Estimates for ideal, clean interfaces

Formula & Functional & Remark & Work of interfacial separation [J/m^2] \\
\hline
MAX-phase Ti$_{2}$AlN(10-10) grown on hexagonal BaAgP(10-10) & ML-r2SCAN+rVV10 & this method failed a lab check: work of separation & 0.76 \\
cubic LaZn(110) grown on rhombohedral Y$_{2}$C(10-14) & ML-r2SCAN+rVV10 & - & 1.52 \\
trigonal IrGe$_{4}$(10-10) grown on GaSe(0001) (P6$_{3}$/mmc) & ML-r2SCAN+rVV10 & this method failed a lab check: work of separation & 0.49 \\
P42/mnm TaO2(110) on I-42m Cu2ZnSiTe4(110) & ML-r2SCAN+rVV10 & this method failed a lab check: work of separation & 0.94 \\